Learned estimates of DFT results for materials that may not exist:

We ran ML-r2SCAN+rVV10 on C40-type TaSi2(11−21) with a RuAl(110) overlayer (remark: this method failed a lab check) and found that its interface separation energy is 4.20 J/m^2.
We ran ML-r2SCAN+rVV10 on Ag(001) on MgB2(10−11) (aluminium diboride structure) (remark: this method failed a lab check) and found that its interface separation energy is 2.04 J/m^2.
When rock salt-type NbC(001) with a Cu(111) overlayer is calculated with ML-r2SCAN+rVV10 (remark: this method failed a lab check), the interface separation energy is 2.38 J/m^2.
When C-terminated tungsten carbide-type WC(0001) with an Y(0001) overlayer is calculated with ML-r2SCAN+rVV10 (remark: this method failed a lab check), the interface separation energy is 5.66 J/m^2.